At the ML-HSE06 level, Be3LuN3 in P63/mmc shows an electronic permittivity of 5.4.

According to ML-HSE06+SOC, GaP0.9375Sb0.0625/In0.0625Al0.9375P on GaAs0.1875P0.8125(001) (remark: this method failed a lab check) has an electron barrier from the first layer into the second of -0.5 eV.

According to ML-r²SCAN, Pt4BaLi8 in P-62m has an estimated band gap of 0.0 eV.

At the ML-r²SCAN+rVV10 level, Ag3Lu2CsTe5 in Cmcm shows a hole mass of 0.4 m_e.

According to ML-r²SCAN+rVV10, MnYRbO3 in Cmcm has a mean electron mass of 0.5 electron masses.

At the ML-r²SCAN level, GaCo3Si3Ni15 in Pc shows an estimated band gap of 0.0 eV.

At the ML-RPBE level, the (10-14) surface of AlBO3 in R-3c shows an adsorption energy of H by RPBE of 1.5 eV.

According to ML-r²SCAN, the (101) surface of Cu3Te6Pd13 in P4/mmm has an adsorption energy of OOH by r2SCAN of 3.9 eV.